# Predictions of a model fitted to DFT for known or invented materials

With ML-DFT-r2SCAN, we obtain for LiGd$_{4}$RhO$_{8}$ (Cmmm) a largest site-resolved magnetic moment of 7.0 μ_B.

With ML-r2SCAN shifted to the HSE06 gap, we obtain for H$_{42}$C$_{25}$ (P6$_{3}$/m) an ideal solar cell efficiency for a 0.5 μm thick absorber with direct absorption only of 0.1 %.

Calculations on S$_{3}$MnAs$_{3}$ (Cmcm) with ML-DFT-r2SCAN yield an elastic constant C$_{12}$ of 15 GPa.

Calculations on NaSbO3 (Pnma) with ML-r2SCAN+U yield a vibrational contribution to the free energy at 100 K of 65.1 meV atom⁻¹.

With ML-r2SCAN+U and HSE06, we obtain for BiSc$_{2}$IrO$_{8}$ (Cmmm) a reflectivity below the band gap of 0.182.

Calculations on Sr2Ni3CuAs4 (P-4m2) with ML-DFT-r2SCAN yield a density of states at the Fermi level of 0.423 per eV per atom.

Calculations on HfTcC (P-62m) with ML-DFT-r2SCAN yield an interband imaginary permittivity ε″ at 0.5 eV of 15.9.

Calculations on BaBiF (Pbcm) with ML-r2SCAN+rVV10 yield a density ρ of 7.26 g/cm³.

Calculations on TiIn$_{2}$Sn (I4/mmm) with ML-DFT-r2SCAN yield an E$_{form}$ (SOC) of -0.10 eV per atom.

Calculations on CaSc$_{15}$Al$_{12}$Co$_{3}$Pd$_{7}$ (P-43n) with ML-DFT-r2SCAN yield an optical absorption per unit volume of a small spherical particle in water between 700 and 1350 nm of 4.94 μm²/μm³.

Calculations on Cr$_{4}$Si$_{3}$Pd$_{2}$O$_{12}$ (R-3) with ML-r2SCAN+U yield a predicted change in band gap per unit volumetric strain of -0.56 eV.

Calculations on Ca6WO6(BO3)2 (Cmcm) with ML-r2SCAN+rVV10 shifted to the HSE06 gap yield an ideal solar cell efficiency for a 0.5 μm thick absorber with direct absorption only of 0.0 %.

Calculations on Pt$_{8}$GeSi$_{2}$ (C2/m) with ML-DFT-r2SCAN yield a resistivity–mean free path product along the worst axis of 20.7 ×10⁻¹⁶ Ω m².

With ML-DFT-r2SCAN, we obtain for Al$_{4}$Co$_{6}$Si$_{11}$ (P-4m2) an E of 223 GPa.

With ML-DFT-HSE06, we obtain for the (001) surface of Ti3Sn5S12 (Pm) (from the bulk band edges) an EA of 4.67 eV.

With ML-DFT-r2SCAN, we obtain for Sc2RuAl (Fm-3m) an optical absorption per unit volume of a small spherical particle in water between 700 and 1350 nm of 7.71 μm²/μm³.